# Values estimated by a neural network for real and hypothetical materials (not simulated directly)

ML-r²SCAN predicts that Cs2Ba4CaMg6As2O17 in P-1, No. 2 has an electron effective mass m* of 0.5 mₑ.
ML-r²SCAN+rVV10 gives ordered SrTe0.5Se0.5 in P4/mmm, No. 123 an electron effective mass m* of 0.4 mₑ.
ML-r²SCAN gives AuPTe in Pca2_1, No. 29 an electron effective mass m* of 0.3 mₑ.
ML-r²SCAN+rVV10 gives C12H28Cs2MgP12O22 in P-1, No. 2 an electron effective mass m* of 4 mₑ.
ML-r²SCAN+U+rVV10 gives FrNiNbO2F4 in C2, No. 5 an electron effective mass m* of 14 mₑ.
ML-r²SCAN+U+rVV10 gives LiAgMoCl6 in P-31c an electron effective mass m* of 2.2 mₑ.
ML-r²SCAN+rVV10, without spin-orbit coupling, over all directions gives LiZn2GaO4 in I-42m, No. 121 an electron effective mass m* of 0.3 mₑ.
ML-r²SCAN predicts that Ca6Si3O11(OH)2 in P-31m has an electron effective mass m* of 0.5 mₑ.
ML-r²SCAN+rVV10 predicts that Ni5H9N2O8Tb in C2221 has an electron effective mass m* of 3 mₑ.
ML-r²SCAN gives CsCaP3O9 in Pnma an electron effective mass m* of 0.5 mₑ.
ML-r²SCAN+U gives PbGaF6 in Pcca an electron effective mass m* of 2.3 mₑ.
ML-r²SCAN+U gives VB4O7 in Cmcm, No. 63 an electron effective mass m* of 14 mₑ.
ML-r²SCAN+rVV10 predicts that LiScS2 in R-3m, No. 166 has an electron effective mass m* of 0.6 mₑ.
ML-r²SCAN+U predicts that Th3V6As6WO39 in C2 has an electron effective mass m* of 15 mₑ.
ML-r²SCAN+U predicts that Ba2PaFe4Co2O12 in P4_2/nnm, No. 134 has an electron effective mass m* of 4 mₑ.
ML-r²SCAN+rVV10 gives PbNp2Br8 in C2/m, No. 12 an electron effective mass m* of 15 mₑ.